A fitted model's guesses for real and hypothetical materials.

Calculations on the (001) surface plane of tetragonal Cs2BaTa2O7 [#139] with ML-r2SCAN+rVV10 yield a valence band maximum below the vacuum level of 3.32 eV.

Calculations on the (121) surface plane of orthorhombic Ra3PuSe7 [#44] with ML-r2SCAN+rVV10 yield a valence band maximum below the vacuum level of 4.50 eV.

Calculations on the (100) surface plane of monoclinic Fr2MoF5 [#15] with ML-r2SCAN+U yield a valence band maximum below the vacuum level of 3.55 eV.

With ML-r2SCAN+rVV10, we obtain for the (01-16) surface plane of trigonal Rb4Sc3As3Se8 [#164] a valence band maximum below the vacuum level of 3.97 eV.

Calculations on the (010) surface of Al4GeO8 [C2/m] with ML-DFT-PBEsol yield a valence band maximum below the vacuum level of 6.57 eV.

Calculations on the (100) surface plane of tetragonal EuHBr [#129] with ML-DFT-r2SCAN yield a valence band maximum below the vacuum level of 2.72 eV.

Calculations on the (100) surface plane of tetragonal TlAgMoO4 [#82] with ML-r2SCAN+rVV10 yield a valence band maximum below the vacuum level of 6.66 eV.

Calculations on the (010) surface plane of orthorhombic Be2GeSiN4 [#31] with ML-DFT-r2SCAN yield a valence band maximum below the vacuum level of 6.43 eV.

With ML-DFT-r2SCAN, we obtain for the (011) surface of CaMo3Se4 [P-1] a valence band maximum below the vacuum level of 4.65 eV.

Calculations on the (010) surface plane of orthorhombic GeWO4 [#52] with ML-DFT-r2SCAN yield a valence band maximum below the vacuum level of 5.69 eV.

With ML-DFT-r2SCAN, we obtain for the (100) surface plane of cubic CrF3 [#221] a valence band maximum below the vacuum level of 7.95 eV.

With ML-DFT-r2SCAN, we obtain for the (101) surface plane of monoclinic Rb3ReO5 [#14] a valence band maximum below the vacuum level of 4.08 eV.

Calculations on the (100) surface plane of orthorhombic FrCuGa2Se4 [#46] with ML-DFT-r2SCAN yield a valence band maximum below the vacuum level of 4.32 eV.

Calculations on the (20-1) surface plane of monoclinic K2UO2S2 [#12] with ML-r2SCAN+U yield a valence band maximum below the vacuum level of 4.82 eV.

With ML-r2SCAN+U+rVV10, we obtain for the (12-32) surface plane of rhombohedral SrTiF6 [#146] a valence band maximum below the vacuum level of 9.74 eV.

Calculations on the (010) surface plane of triclinic CuWO4 [#2] with ML-DFT-r2SCAN yield a valence band maximum below the vacuum level of 7.16 eV.